Machine-learning estimates, not calculations

- diamond cubic Si [#227], N_i–Au_Si: ML-estimated DFT-HSE06 binding energy E_b for neutral pair from neutral constituents (positive if bound) 1.46 eV